Learned estimates of DFT results for materials that may not exist (not simulated directly).

[ML-DFT (r2SCAN)] Sr3Hf2O7 (Pbcn), neutral O vacancy, oxygen-rich environment: E_form = 6.87 eV
[ML-DFT (r2SCAN)] Na2MgS2 (Ibam), neutral S vacancy, S-rich: E_form = 4.49 eV
[ML-r2SCAN+rVV10] Be3GeTe5 (P1), neutral Te vacancy, tellurium-rich environment: E_form = 2.10 eV
[ML-DFT (r2SCAN)] Y3VC2N2 (P63/mmc), neutral N vacancy, nitrogen-rich environment: E_form = 3.35 eV
[ML-DFT (r2SCAN)] Cu7Sc8O24 (P2), neutral O vacancy, O-rich: E_form = 0.28 eV
[ML-DFT (r2SCAN)] Y2TiSnO6 (I4/mmm), neutral O vacancy, O-rich: E_form = 5.00 eV
[ML-DFT (r2SCAN)] Sr4Mo3O10 (I4/mmm), neutral O vacancy, oxygen-rich environment: E_form = 5.31 eV
[ML-DFT (r2SCAN)] CuAl2S4 (P-42m), neutral Al vacancy, aluminum-rich environment: E_form = 5.35 eV